Estimated by a model fitted to DFT

| Compound | System | Theory | Remark | Transition level below conduction band (0/-1) [eV] |
|---|---|---|---|---|
| 4H-SiC | N_i defect paired with a single Al atom replacing Si at nearest-neighbour distance | surrogate HSE06 | shallow levels aren't counted | 1.43 |